Surrogate-model predictions

| compound | theory | work of separation per unit area [J m-2] |
|---|---|---|
| P63/mmc VP(10-10) on Pm-3m ScPt(110) | ML-predicted r²SCAN+rVV10 | 2.31 |